Machine-learning estimates, not calculations

Formula & Symmetry & Case & Method & Remark & Result \\
\hline
zinc-blende GaP & - & pair made of silicon on the gallium site and molybdenum on the gallium site & ML-predicted HSE06 & shallow levels aren't counted & transition level below conduction band (+1/0) 0.86 eV \\
ferroelectric orthorhombic HfO$_2$ & - & pair made of a carbon interstitial defect and lutetium on the hafnium site & ML-HSE06 & - & binding energy (positive if they attract) (Fermi level at the conduction band's bottom) -0.07 eV \\
monoclinic ZrO$_2$ & - & pair made of a nickel interstitial defect and chlorine on the oxygen site & estimated HSE06 & - & binding energy (positive if they attract) (between neutral defects) 0.57 eV \\
MgO & Fm$\bar{3}$m, #225 & pair made of a vacancy on the oxygen sublattice and phosphorus on the magnesium site & ML-predicted HSE06 & - & binding energy (positive if they attract) (P_Mg(+2) + v_O(+1) → P_Mg–v_O(+3)) 0.42 eV \\
cubic CeO$_2$ & - & pair made of a lithium interstitial defect and a carbon interstitial defect & estimated HSE06 & shallow levels aren't counted & transition level above valence band (+5/+3) 2.22 eV \\
4H-SiC & - & pair made of aluminum on the silicon site and aluminum on the silicon site & ML-estimated HSE06 & shallow levels aren't counted & transition level above valence band (0/-1) 0.25 eV \\
ZB GaAs & - & pair made of a potassium interstitial defect and silicon on the gallium site & surrogate HSE06 & - & binding energy (positive if they attract) (between neutral defects) -0.09 eV \\
cubic AlAs & - & pair made of iron on the aluminum site and fluorine on the arsenic site & ML-predicted HSE06 & - & binding energy (positive if they attract) (F_As(+2) + Fe_Al(0) → F_As–Fe_Al(+2)) 0.5 eV \\
quartz (SiO$_2$) & P3$_2$21, #154 & pair made of a vacancy on the silicon sublattice and lutetium on the silicon site & ML-HSE06 & shallow levels aren't counted & transition level above valence band (-3/-5) 6.46 eV \\
β-Ga$_2$O$_3$ & C2/m, #12 & pair made of carbon on the oxygen site and arsenic on the gallium site & surrogate HSE06 & - & binding energy (positive if they attract) (As_Ga(0) + C_O(0) → As_Ga–C_O(0)) 1.74 eV \\
zinc-blende ZnS & - & pair made of an oxygen interstitial defect and nitrogen on the sulfur site & ML-predicted HSE06 & - & binding energy (positive if they attract) (between neutral defects) 1.38 eV \\
tetragonal TiSrO$_3$ & - & pair made of an iron interstitial defect and indium on the strontium site & ML-estimated HSE06 & - & binding energy (positive if they attract) (Fermi level at the conduction band's bottom) 0.34 eV \\
2H-AlN & - & pair made of titanium on the aluminum site and carbon on the aluminum site & ML-estimated HSE06 & - & binding energy (positive if they attract) (between neutral defects) 1.16 eV \\
theta-Al$_2$O$_3$ & - & pair made of a hydrogen interstitial defect and indium on the aluminum site & ML-HSE06 & shallow levels aren't counted & transition level above valence band (+1/-1) 4.21 eV \\
bixbyite Y$_2$O$_3$ & - & pair made of titanium on the yttrium site and iron on the yttrium site & ML-HSE06 & shallow levels aren't counted & transition level above valence band (+2/+1) 0.86 eV \\
rutile SnO$_2$ & - & pair made of yttrium on the tin site and magnesium on the tin site & estimated HSE06 & - & binding energy (positive if they attract) (between neutral defects) 1.44 eV \\
rhombohedral LaAlO3 & R-3c & Ca on La's site next to Mo on Al's site & ML-predicted HSE06 & shallow levels aren't counted & transition level above valence band (+1/0) 3.1 eV \\
wurtzite ZnO & P63mc & Al on Zn's site next to Ge on Zn's site & ML-HSE06 & shallow levels aren't counted & transition level above valence band (+2/+1) 1.97 eV \\
wurtzite GaN & - & pair made of zinc on the gallium site and germanium on the gallium site & estimated HSE06 & - & binding energy (positive if they attract) (between neutral defects) 3.38 eV \\
hexagonal La$_2$O$_3$ & P$\bar{3}$m1, #164 & pair made of hafnium on the lanthanum site and carbon on the oxygen site & estimated HSE06 & - & binding energy (positive if they attract) (C_O(-2) + Hf_La(+1) → C_O–Hf_La(-1)) 0.97 eV \\
Si-I & - & pair made of a silicon self-interstitial and a substitutional platinum dopant & estimated HSE06 & - & binding energy (positive if they attract) (Fermi level at mid-gap) 2.34 eV \\
Si$_2$N$_2$O & Cmc2$_1$, #36 & iron interstitial migration, orthorhombic, 1+ charge state & estimated r²SCAN & - & migration barrier 0.46 eV \\
zinc-blende CdTe & - & pair made of a manganese interstitial defect and germanium on the cadmium site & ML-predicted HSE06 & shallow levels aren't counted & transition level above valence band (+3/+1) 0.35 eV \\
Cu2O & Pn-3m & Hf on Cu's site next to Na on Cu's site & ML-predicted HSE06 & shallow levels aren't counted & transition level above valence band (+1/0) 1.74 eV \\
InP & F$\bar{4}$3m, #216 & lutetium interstitial migration, zinc-blende, 3+ charge state & ML-predicted r²SCAN & - & migration barrier 1.69 eV \\
CaF2 & Fm-3m & Te on F's site next to interstitial F & estimated HSE06 & - & binding energy (positive if they attract) (Te_F(-1) + F_i(-1) → Te_F–F_i(-2)) 0.28 eV \\
ZrSiO4 & I41/amd & Ga on Si's site next to Ge on Zr's site & ML-HSE06 & shallow levels aren't counted & transition level above valence band (-1/-3) 5.02 eV \\
wurtzite BeO & P63mc & Sc on Be's site next to interstitial K & ML-predicted HSE06 & - & binding energy (positive if they attract) (between neutral defects) 3 eV \\
Si$_3$N$_4$ & P6$_3$/m, #176 & tin interstitial migration, β-phase, 4+ charge state & ML-HSE06 & - & migration barrier 0.6 eV \\
Ge-I & - & pair made of a substitutional ruthenium dopant and a substitutional bismuth dopant & ML-HSE06 & shallow levels aren't counted & transition level above valence band (+2/+1) 0.15 eV \\
ZnGaInO$_4$ & P2/m, #10 & pair made of tungsten on the indium site and cadmium on the indium site, alloy in an ordered configuration & estimated HSE06 & shallow levels aren't counted & transition level above valence band (+2/+1) 2.39 eV \\
ZrHfO$_4$ & Pc, #7 & pair made of a vacancy on the hafnium sublattice and rhenium on the zirconium site, alloy in an ordered configuration & ML-HSE06 & - & binding energy (positive if they attract) (Re_Zr(+1) + v_Hf(-4) → Re_Zr–v_Hf(-3)) 0.93 eV \\